Task: estimate the ML-r²SCAN result for AcAlN2 (space group P1, no. 1) (absolute temperature 300 K).
Answer: wavenumber below which vibrational modes carry 50% of the heat current 45.0 cm^-1

Task: estimate the ML-GW (G0W0@r2SCAN) result for MgSc2F8 (space group P21/c).
Answer: predicted smallest same-k valence-to-conduction gap with SOC 9.07 eV